Estimates from a network trained on simulations (not simulated directly):

Cs3LaY2Se6 (C2/m), Cs vacancy; ML-DD-RSH-CAM (remark: further charges may be stable); transition level above valence band (+1/0): 0.29 eV
PdSiO₄ (C2/m), chlorine-for-oxygen substitution (Cl_O); ML-DD-RSH-CAM (remark: further charges may be stable); transition level above valence band (+1/0): 2.52 eV
Ag₂CaO₄ (I4₁/a), lanthanum-for-calcium substitution (La_Ca); ML-DD-RSH-CAM (remark: further charges may be stable); transition level above valence band (+1/0): 2.76 eV
CaCoP₂O₇ (Imma), cobalt self-interstitial (Coᵢ); ML-r2SCAN with HSE06 band edges (remark: further charges may be stable); transition level above valence band (+1/0): 3.17 eV
BaBe₂Si₂O₇ (Cmcm), beryllium on the barium site (Be_Ba); ML-r2SCAN with HSE06 band edges (remark: further charges may be stable); transition level above valence band (+1/0): 1.20 eV
ordered CdTe₀.₇₅Se₀.₂₅ (P4̄3m), aluminum-for-selenium substitution (Al_Se); ML-HSE06 hybrid DFT (remark: further charges may be stable); transition level above valence band (+1/0): 0.90 eV
ordered Mg₀.₁₂₅Zn₀.₈₇₅O (P3m1), fluorine-for-oxygen substitution (F_O); ML-HSE06 hybrid DFT (remark: further charges may be stable); transition level above valence band (+1/0): 2.79 eV
La₆MoO₁₂ (R3̄), zirconium-for-lanthanum substitution (Zr_La); ML-HSE06 hybrid DFT (remark: further charges may be stable); transition level above valence band (+1/0): 2.74 eV
TiSn₃O₈ (Immm), vanadium-for-titanium substitution; ML-r2SCAN with HSE06 band edges (remark: further charges may be stable); transition level above valence band (+1/0): 1.66 eV
Ba₂MgN₂ (Cmc2₁), iron-for-magnesium substitution (Fe_Mg); ML-r2SCAN+rVV10 with HSE06 band edges (remark: further charges may be stable); transition level above valence band (+1/0): 1.36 eV
ordered Hf₀.₇₅Zr₀.₂₅S₂ (R3̄m), niobium-for-hafnium substitution (Nb_Hf); ML-r2SCAN+rVV10 with HSE06 band edges (remark: further charges may be stable); transition level above valence band (+1/0): 1.07 eV
VFe₁₅P₆₄ (C2), vanadium on the phosphorus site; ML-HSE06 hybrid DFT (remark: further charges may be stable); transition level above valence band (+1/0): 0.37 eV
CuSbS3 (R-3), Zn on Cu's site; ML-r2SCAN+rVV10 with HSE06 band edges (remark: further charges may be stable); transition level above valence band (+1/0): 0.80 eV
BaMnTaN3 (Cc), Ba on Ta's site; ML-HSE06 hybrid DFT (remark: further charges may be stable); transition level above valence band (+1/0): 0.66 eV
ordered Mg₀.₅Zn₀.₅Se (P3m1), cobalt-for-zinc substitution (Co_Zn); ML-HSE06 hybrid DFT (remark: further charges may be stable); transition level above valence band (+1/0): 0.01 eV
WSeS (P4/nmm), Se on W's site; ML-DD-RSH-CAM (remark: further charges may be stable); transition level above valence band (+1/0): 0.16 eV
ordered Hg₀.₂₅Zn₀.₇₅Te (Pmn2₁), erbium-for-zinc substitution (Er_Zn); ML-r2SCAN+rVV10 with HSE06 band edges (remark: further charges may be stable; 4f levels left out); transition level above valence band (+1/0): 1.51 eV
Ca₂ZnN₂ (I4/mmm), yttrium-for-calcium substitution (Y_Ca); ML-r2SCAN with HSE06 band edges (remark: further charges may be stable); transition level above valence band (+1/0): 1.51 eV
PbC₂PdO₅ (P4/mbm), carbon on the palladium site (C_Pd); ML-r2SCAN with HSE06 band edges (remark: further charges may be stable); transition level above valence band (+1/0): 1.40 eV
MgInPTe (Pmn21), Bi on P's site; ML-HSE06 hybrid DFT (remark: further charges may be stable); transition level above valence band (+1/0): 0.20 eV
B6O (R-3m), C on O's site; ML-DD-RSH-CAM (remark: further charges may be stable); transition level above valence band (+1/0): 0.61 eV
In3GaO6 (R-3), Cl on O's site; ML-r2SCAN with HSE06 band edges (remark: further charges may be stable); transition level above valence band (+1/0): 2.94 eV
Tb₂O₂Te (I4/mmm), fluorine-for-oxygen substitution (F_O); ML-r2SCAN with HSE06 band edges (remark: further charges may be stable; 4f levels left out); transition level above valence band (+1/0): 1.71 eV
SnSeS (P3m1), hydrogen interstitial (Hᵢ); ML-HSE06 hybrid DFT (remark: further charges may be stable); transition level above valence band (+1/0): 1.62 eV
Ca₂BiHfO₆ (R3), oxygen self-interstitial (Oᵢ); ML-r2SCAN with HSE06 band edges (remark: further charges may be stable); transition level above valence band (+1/0): 0.48 eV
Al₃In₂Co₂Rh₃S₁₅ (R3m), sulfur on the rhodium site (S_Rh); ML-r2SCAN+rVV10 with HSE06 band edges (remark: further charges may be stable); transition level above valence band (+1/0): 0.80 eV
Al₄SnTe₇ (Pmn2₁), magnesium-for-aluminum substitution (Mg_Al); ML-HSE06 hybrid DFT (remark: further charges may be stable); transition level above valence band (+1/0): 0.28 eV
InLaO₃ (P6₃/mmc), lanthanum self-interstitial (Laᵢ); ML-HSE06 hybrid DFT (remark: further charges may be stable); transition level above valence band (+1/0): 3.73 eV
AgZn₂FeO₄ (I4̄2m), ytterbium-for-silver substitution (Yb_Ag); ML-r2SCAN with HSE06 band edges (remark: further charges may be stable); transition level above valence band (+1/0): 1.79 eV
chalcopyrite MgGeP₂, manganese-for-magnesium substitution (Mn_Mg); ML-r2SCAN with HSE06 band edges (remark: further charges may be stable); transition level above valence band (+1/0): 0.03 eV
InSe (C2/m), Cl on Se's site; ML-HSE06 hybrid DFT (remark: further charges may be stable); transition level above valence band (+1/0): 1.57 eV
Nd₂MgPtO₆ (P6̄2c), nitrogen-for-oxygen substitution (N_O); ML-r2SCAN with HSE06 band edges (remark: further charges may be stable; 4f levels left out); transition level above valence band (+1/0): 1.08 eV